Estimated by a model fitted to DFT

crystal & space group & system & functional & result \\
\hline
h-BN & - & nearest-neighbour configuration of Nb substituting for B and the I-on-N substitution & ML-predicted HSE06 & pair binding energy at total charge +2 1.61 eV \\
molybdenite (MoS2) & P63/mmc & Fe_Mo-Fe_Mo complex & ML-HSE06 & binding energy (positive if they attract) (Fe_Mo(0) + Fe_Mo(0) → Fe_Mo–Fe_Mo(0)) -0.02 eV \\
α-Al2O3 & - & Sr-on-Al substitution as a nearest neighbour of the Fe_i defect & ML-HSE06 & binding energy for all-neutral constituents 4.6 eV \\
monoclinic HfO2 & P21/c & first-neighbour pair formed by S occupying one O site and one Li atom in place of a host Hf atom & ML-HSE06 & energy gain upon Li_Hf(-1) + S_O(+2) → Li_Hf–S_O(+1) 4.89 eV \\
wurtzite GaN & - & complex of Cl at a site normally held by N and one P atom in place of a host N atom at nearest-neighbour separation & ML-estimated HSE06 & complex binding energy with E_F at the conduction band's bottom 0.1 eV \\
4H-SiC & - & F-on-C substitution paired with one S atom in place of a host Si atom at nearest-neighbour distance & ML-HSE06 & charge-conserving binding energy for F_C(+1) + S_Si(+2) → F_C–S_Si(+3) 0.59 eV \\
anatase TiO2 & - & F_O-Re_Ti complex & surrogate HSE06 & binding energy (positive if they attract) (F_O(+1) + Re_Ti(+3) → F_O–Re_Ti(+4)) -0.54 eV \\
zinc-blende SiGe & F-43m & nitrogen replacing a germanium atom next to a vacancy on the silicon site, an ordered alloy & ML-HSE06 & binding energy, neutral complex from neutral partners 1.7 eV \\